Surrogate-model predictions:

[ML-r2SCAN] YMnW2O8 in P2/c: static εr = 20.0
[ML-r2SCAN] MnSc2HfS6 in R3: static εr = 21.7
[ML-r2SCAN] Li2PbTiO4 in Pmn21: static εr = 16.1
[ML-r2SCAN and r2SCAN+rVV10] AgTlGa2Te2Se2 in C2: static εr = 18.4
[ML-r2SCAN and HSE06] La4MgCuIr2O12 in P1: static εr = 21.5
[ML-r2SCAN] Ca2HfThGa2N6 in P-1: static εr = 30.6
[ML-r2SCAN] YSbO4 in P21/c: static εr = 14.7
[ML-r2SCAN and r2SCAN+rVV10] K2ZnPo2 in Ibam: static εr = 9.0